Rough figures, taken from calculations and perturbed at random.

Method: approximate r2SCAN (Ansatz, on a learned potential's structure, mesh ang: 32); property: E<sub>seg</sub> per defect; structure: a Σ11(332) molybdenum grain boundary containing an interstitial oxygen impurity at site 2; value: -2.35 eV.
At the approximate r2SCAN (VASP, on a learned potential's structure, cutoff ev: 450, mesh ang: 32) level, the E<sub>seg</sub> per defect for the Ir Σ19(331) GB with a loose-site vacancy is -0.18 eV.
The E<sub>seg</sub> per defect for a Σ5(310) GB in Co with interstitial C at site 1, according to approximate r2SCAN (VASP, cutoff ev: 450, mesh ang: 32), is -0.80 eV.
For a system consisting of a Σ3(111) molybdenum grain boundary containing a compressed-site vacancy, the approximate r2SCAN (Ansatz, on a learned potential's structure, coarse mesh) E<sub>seg</sub> per defect is about -2.65 eV.
The table lists the approximate r2SCAN (Ansatz, relaxing) E<sub>seg</sub> per defect for a Σ11(113) rhodium grain boundary containing an interstitial phosphorus impurity at site 1 as about -0.80 eV.
According to approximate r2SCAN, the E<sub>seg</sub> per defect for the Cu Σ5(210) GB with B and H interstitials at sites 1 and 3, respectively equals -0.50 eV.
Entry for a Σ9(221) boundary in copper with oxygen atoms in interstices 1 and 2 and a third replacing the host atom at the tightly packed site: approximate r2SCAN E<sub>seg</sub> per defect = -0.50 eV.
In the case of a Σ11(113) CSL boundary in Mo decorated with C in interstice 1 and S in interstice 3 and missing the Mo atom with the most free volume, the E<sub>seg</sub> per defect from approximate r2SCAN (VASP, on a learned potential's structure, coarse mesh) is -0.93 eV.
In the approximate r2SCAN description of a (20-21) grain boundary in Ru with C for its tight atom, the E<sub>seg</sub> per defect is about -0.3 eV.
Method: approximate r2SCAN (Ansatz, on a learned potential's structure, coarse mesh, cutoff ev: 700); property: E<sub>seg</sub> per defect; structure: a Σ13(510) grain boundary in Cu with C at interstitial site 1, O at the roomy substitutional site and a vacancy at the tight site; value: -0.87 eV.
Note that the approximate HSE06 (Ansatz, on a learned potential's structure, mesh ang: 24) E<sub>seg</sub> per defect for a Σ5(310) grain boundary in Mo with O for its tight atom is about -2.27 eV.
If approximate r2SCAN (Ansatz, on a learned potential's structure, coarse mesh) is used for Cu Σ11(113) GB + C_i (site 1, 2× supercell), the resulting E<sub>seg</sub> per defect is about -0.84 eV.
The entry for Ir Σ11(113) GB + 2 H_i (sites 1, 2) + O_Ir (loose site) + Si_Ir (tight site) in a ×2 cell records the approximate LDA (Quantum ESPRESSO, on a learned potential's structure) E<sub>seg</sub> per defect as about -0.75 eV.
